Machine-learning estimates, not calculations

Calculations on a film of P6_3mc Ru7B3 (0001) on P-3m1 Ge2As2Te5 (0001) with ML-estimated r²SCAN+rVV10 (remark: this method failed a lab check: work of separation) yield a separation work of 2.21 J/m2.

With ML-estimated r²SCAN+rVV10, we obtain for a film of P-3m1 TiTe2 (0001) on R-3 BaSnF6 (11-20) (remark: this method failed a lab check: work of separation) a separation work of 0.25 J/m2.

Calculations on a film of Fm-3m ScS (100) on P6_3/mmc LaSeF (10-10) with ML-estimated r²SCAN+rVV10 (remark: this method failed a lab check: work of separation) yield a separation work of 0.66 J/m2.

Calculations on P4/nmm ZrSiS(001) on Pm-3m NbIr3(110) with ML-estimated r²SCAN+rVV10 yield a separation work of 2.4 J/m2.

With ML-estimated r²SCAN+rVV10, we obtain for a film of Aea2 Si2CN4 (100) on Fd-3m ZnAl2S4 (100) a separation work of 1.05 J/m2.

With ML-estimated r²SCAN+rVV10, we obtain for a film of I4/mcm Nb5Ge3 (110) on Pm-3m Sc3InN (110) a separation work of 2.5 J/m2.

Calculations on Pm-3m SmRh(111) on Fm-3m PbF2(111) with ML-estimated r²SCAN+rVV10 (remark: this method failed a lab check: work of separation) yield a separation work of 1.89 J/m2.

Calculations on a film of P6/mmm HfB2 (0001) on P6_3mc GaN (0001)B with ML-estimated r²SCAN+rVV10 (remark: this method failed a lab check: work of separation) yield a separation work of 4.73 J/m2.

With ML-estimated r²SCAN+rVV10, we obtain for a film of Fd-3m YNi2 (100) on Pm-3m FeNi3 (110) a separation work of 3.82 J/m2.

With ML-estimated r²SCAN+rVV10, we obtain for a film of P2_13 CoSi (100) on P-3m1 Co2AlSi2 (11-20) a separation work of 3.27 J/m2.

With ML-estimated r²SCAN+rVV10, we obtain for a film of Cmcm Nb2B3 (010) on C2/m MgMoO4 (110) (remark: this method failed a lab check: work of separation) a separation work of 1.81 J/m2.

Calculations on R-3m PtCoO2(11-20) on Fm-3m NdTe(100) with ML-estimated r²SCAN+rVV10 yield a separation work of 2.56 J/m2.

Calculations on a film of Pm-3m YbPd (110) on P6_3/m Nb3S4 (10-10) with ML-estimated r²SCAN+rVV10 yield a separation work of 2.02 J/m2.

With ML-estimated r²SCAN+rVV10, we obtain for a film of Fd-3m LiGa (111) on P4/nmm TaMoN (001) a separation work of 1.34 J/m2.

With ML-estimated r²SCAN+rVV10, we obtain for Ce (111) bonded to LaPO4 (001) (remark: this method failed a lab check: a work of adhesion's change between two substrates) an ideal work of separation (W_sep) of 1.25 J/m2.

Calculations on Nb (110) bonded to VB (111) with ML-estimated r²SCAN+rVV10 (remark: this method has passed no lab check, and failed one on pairs that react) yield an ideal work of separation (W_sep) of 4.73 J/m2.

Calculations on a film of P6_3/mmc Ti2AlN (0001) on P4_12_12 SiO2 (001) with ML-estimated r²SCAN+rVV10 (remark: this method failed a lab check: work of separation) yield a separation work of 3.13 J/m2.

With ML-estimated r²SCAN+rVV10, we obtain for a film of Im-3m V (110) on F-43m BeTe (110) (remark: this method failed a lab check: work of separation) a separation work of 1.94 J/m2.

With ML-estimated r²SCAN+rVV10, we obtain for a film of Pnnm CuSe2 (101) on I4/mmm OsAl2 (001) (remark: this method failed a lab check: work of separation) a separation work of 2.08 J/m2.

Calculations on Pnma Ru2Si(100) on Im-3m Mo(110) with ML-estimated r²SCAN+rVV10 yield a separation work of 5.12 J/m2.

Calculations on a film of Im-3m W (100) on Fddd TiSi2 (010) with ML-estimated r²SCAN+rVV10 yield a separation work of 4.86 J/m2.

With ML-estimated r²SCAN+rVV10, we obtain for a film of F-43m Li2AgSb (100) on Pnma Ca2Ge (100) a separation work of 1.44 J/m2.

With ML-estimated r²SCAN+rVV10, we obtain for a film of F-43m CdTe (100) on P-6m2 GaSe (0001) a separation work of 0.23 J/m2.

Calculations on a film of Pm-3m ScPd3 (100) on I4/mmm MoSi2 (001) with ML-estimated r²SCAN+rVV10 yield a separation work of 3.98 J/m2.